A fitted model's guesses for materials that may not exist (not first-principles results).

| compound | space group | functional | static k value |
|---|---|---|---|
| orthorhombic F6KNaSn | Pna21 | ML-r2SCANh | 5.29 |
| double perovskite La2MnNiO6 | P21/c | ML-r2SCAN+U and HSE06 | 22.4 |
| monoclinic AgAu3Cu2F28Zr4 | C2/c | ML-r2SCAN and HSE06 | 7.9 |
| cubic rubidium calcium fluoride | - | ML-r²SCAN | 10.6 |
| hexagonal Bi2O9Si3 | P63/m | ML-r²SCAN | 9.6 |
| Mg3BiAs | P3m1 | ML-r2SCAN+rVV10 | 25.8 |
| monoclinic CdC5ONH5Cl2 | C2/c | ML-r2SCAN and r2SCAN+rVV10 | 5.18 |
| monoclinic AgO6SbW | P21/c | ML-r²SCAN | 16.0 |
| hexagonal Al12Ge2Mg2O25Pb | P63/mmc | ML-r2SCANh | 14.5 |
| CaSc2GeBi2Se9 | Pnma | ML-r2SCAN+rVV10, with HSE06's ε∞ | 22.6 |
| triclinic AgAuF5 | P-1 | ML-r2SCAN and HSE06 | 5.77 |
| monoclinic GeInO3 | C2/c | ML-r2SCANh | 10.2 |
| orthorhombic CrO7SbSc2 | Imma | ML-r2SCAN+U and HSE06 | 20.6 |
| rhombohedral KSScSe | R3m | ML-r2SCAN and r2SCAN+rVV10 | 12.8 |
| monoclinic BiLaO3 | C2/c | ML-r²SCAN | 18.8 |
| orthorhombic HfHo2Li4Po2S11 | Imma | ML-r²SCAN | 33.8 |